According to ML-HSE06 + SOC, the AlAsP (31.25% P)/InGaP (93.75% In) heterojunction on GaAs(001) (remark: this method failed a lab check) has a conduction band offset of In0.9375Ga0.0625P with respect to AlAs0.6875P0.3125 of -0.2 eV.
At the ML-HSE06 + SOC level, the In0.875Ga0.125As0.875Sb0.125/Al0.3125Ga0.6875As0.75Sb0.25 heterojunction on AlAs0.8125P0.1875(001) (remark: this method failed a lab check) shows a conduction band offset of Al0.3125Ga0.6875As0.75Sb0.25 with respect to In0.875Ga0.125As0.875Sb0.125 of 0.9 eV.
At the ML-HSE06 + SOC level, the AlGaSb (87.5% Al)/GaSb heterojunction on GaSb(001) (remark: this method failed a lab check) shows a conduction band offset of GaSb with respect to Al0.875Ga0.125Sb of -0.4 eV.
According to ML-HSE06 + SOC, the InGaAs (12.5% In)/AlAs heterojunction on In0.5Al0.5As0.625Sb0.375(001) (remark: this method failed a lab check) has a conduction band offset of AlAs with respect to In0.125Ga0.875As of 0.6 eV.
At the ML-HSE06 + SOC level, the In0.625Al0.375P0.375Sb0.625/GaAsSb (50% Sb) heterojunction on InP(001) (remark: this method failed a lab check) shows a conduction band offset of GaAs0.5Sb0.5 with respect to In0.625Al0.375P0.375Sb0.625 of -0.3 eV.
At the ML-HSE06 + SOC level, the ZnSeTe (56.25% Te)/In0.1875Al0.1875Ga0.625As0.4375P0.5625 heterojunction on InP(001) (remark: this method failed a lab check) shows a conduction band offset of In0.1875Al0.1875Ga0.625As0.4375P0.5625 with respect to ZnSe0.4375Te0.5625 of -0.3 eV.
According to ML-HSE06 + SOC, the InAsP (25% P)/InAlAs (68.75% In) heterojunction on InP(001) (remark: this method failed a lab check) has a conduction band offset of In0.6875Al0.3125As with respect to InAs0.75P0.25 of 0.3 eV.
At the ML-HSE06 + SOC level, the AlGaAs (93.75% Al)/InGaAs (25% In) heterojunction on InP(001) (remark: this method failed a lab check) shows a conduction band offset of In0.25Ga0.75As with respect to Al0.9375Ga0.0625As of -0.6 eV.